Estimated by a model fitted to DFT

Within surrogate r²SCAN+rVV10, a film of TiO(001) on PtGe(101) is found to have a work of separation of 2.41 J/m².

P63/mmc Zr2InN(0001) on P4/nmm NdOBr(001) was studied in surrogate r²SCAN+rVV10 (remark: this method failed a lab check: work of separation), where its work of separation equals 0.85 J/m².

Within surrogate r²SCAN+rVV10, a film of YPd3(111) on TaRu(101) is found to have a work of separation of 3.67 J/m².

Within surrogate r²SCAN+rVV10, a film of TaRu(110) on Ag(100) is found to have a work of separation of 2.95 J/m².

Ce(111) on a LiNbO3(11−20) substrate was studied in surrogate r²SCAN+rVV10 (remark: this method failed a lab check: a work of adhesion's change between two substrates), where its work of separation equals 2.02 J/m².

NiAl(110) on LaPO4(001) (monazite structure) was studied in surrogate r²SCAN+rVV10 (remark: this method failed a lab check: a work of adhesion's change between two substrates), where its work of separation equals 0.75 J/m².

Pm-3m ScAl3(110) on I4/mcm Ni2B(101) was studied in surrogate r²SCAN+rVV10, where its work of separation equals 3.85 J/m².

Ir(001) on HfC(001) (rock salt structure) was studied in surrogate r²SCAN+rVV10 (remark: this method has passed no lab check, and failed one on pairs that react), where its work of separation equals 4.12 J/m².

P4/mmm MnPt(101) on P6422 TaSi2(0001) was studied in surrogate r²SCAN+rVV10, where its work of separation equals 3.93 J/m².

a film of CrO2(110) on BaAu2P4(001) was studied in surrogate r²SCAN+rVV10 (remark: this method failed a lab check: work of separation), where its work of separation equals 1.3 J/m².

Within surrogate r²SCAN+rVV10, a film of LiB3O5(100) on CaCN2(01-12) is found to have a work of separation of 1.06 J/m².

a film of Pd7Se2(100) on CaCrO4(110) was studied in surrogate r²SCAN+rVV10 (remark: this method failed a lab check: work of separation), where its work of separation equals 0.61 J/m².

a film of fcc Co(100) on NaLuS2(10-14) was studied in surrogate r²SCAN+rVV10 (remark: this method failed a lab check: work of separation), where its work of separation equals 1.34 J/m².

Within surrogate r²SCAN+rVV10, a film of NbIr3(100) on Mg(0001) is found to have a work of separation of 3.87 J/m².

Im-3m Nb(100) on P63/mmc MnTe(10-10) was studied in surrogate r²SCAN+rVV10 (remark: this method failed a lab check: work of separation), where its work of separation equals 2 J/m².

a film of CrB4(100) on Ti(10-10) was studied in surrogate r²SCAN+rVV10, where its work of separation equals 6.97 J/m².

Within surrogate r²SCAN+rVV10, a film of VH2(110) on Mo2N(101) is found to have a work of separation of 4.01 J/m².

Within surrogate r²SCAN+rVV10, a film of FePt(101) on CuAl2(101) is found to have a work of separation of 3.53 J/m².

Within surrogate r²SCAN+rVV10, I4/mmm OsAl2(001) on Pnma Ca2Si(100) is found to have a work of separation of 1.26 J/m².

Within surrogate r²SCAN+rVV10, a film of Au(111) on hexagonal ZnS(0001)A (remark: this method failed a lab check: work of separation) is found to have a work of separation of 1.06 J/m².

Within surrogate r²SCAN+rVV10, P63/mmc Zn(0001) on R-3m B6O(0001) (remark: this method failed a lab check: work of separation) is found to have a work of separation of 2.18 J/m².

I-42d AgInTe2(110) on Pm-3m K3AuO(110) was studied in surrogate r²SCAN+rVV10, where its work of separation equals 0.6 J/m².

Within surrogate r²SCAN+rVV10, P63/mmc Nb2AlC(0001) on Pnma Ir2Si(010) is found to have a work of separation of 5.94 J/m².

a film of Sb(0001) on Ba2OTe(001) was studied in surrogate r²SCAN+rVV10 (remark: this method failed a lab check: work of separation), where its work of separation equals 0.33 J/m².